Learned estimates of DFT results for real and hypothetical materials (not simulated directly).

Formula  Space group  System  Theory  Remark  Result
LiAlSe2  I-42d  -  ML-DFT (r2SCAN)  -  static permittivity 7.0
SnSi2O6  C2/c, #15  point defect O(i)  ML-hybrid DFT (HSE06)  further charges may be stable  transition level above valence band (0/-1) 3.38 eV